Machine-learning estimates, not calculations

## tetragonal YSi2 (001)/Sc5Ge3 (10-10)
ML-estimated r²SCAN+rVV10 results
work of interfacial separation: 2.58 J/m2

## ZrSe2 (0001)/Al4C3 (0001)
ML-estimated r²SCAN+rVV10 results
work of interfacial separation: 0.41 J/m2

## Zr (10-10)/Cu2ZnSiS4 (110)
ML-estimated r²SCAN+rVV10 results
remark: this method failed a lab check: work of separation
work of interfacial separation: 2.25 J/m2

## Pnma NiGe(001) on I4/mcm Mo5Si3(100)
ML-estimated r²SCAN+rVV10 results
work of interfacial separation: 3.55 J/m2